Calculated results with some random noise added

Si on the Hf sublattice and Ti at a site normally held by Hf on neighbouring sites in HfO2 (Pca21) was studied in approximate HSE06 (remark: the host may rearrange around Si_Hf–Ti_Hf(+2)), where its ε(+2/+1) above the valence band maximum equals 0.76 eV.

Within approximate HSE06, the V_O-V_Si complex in alpha-quartz SiO2 (remark: a lower state of v_O–v_Si(+2) may be missing; v_O–v_Si(+2) may not be converged) is found to have a transition level above valence band (+2/0) of 1.54 eV.

B on Al's site next to Li on Al's site in wurtzite AlN was studied in approximate HSE06, where its transition level above valence band (0/-1) equals 1.04 eV.

The first-neighbour pair formed by the O vacancy and the N-on-O substitution in monoclinic ZrO2 was studied in approximate HSE06, where its ε(0/-1) referenced to the valence band edge equals 4.08 eV.

A complex of one F atom in place of a host O atom and La occupying one Al site at nearest-neighbour separation in corundum (Al2O3) was studied in approximate HSE06, where its thermodynamic charge transition level (+2/+1) from the valence band equals 0.65 eV.